Task: estimate the ML-r²SCAN+rVV10 result for the (011) surface plane of hafnium zirconate (P2_1, no. 4).
Answer: ionization potential 6.57 eV

Q: What does ML-r2SCAN meta-GGA give for the (101) surface plane of Ga24Ge5O46(CO2) (P2/m, no. 10)?
A: The ionization potential is 7.94 eV.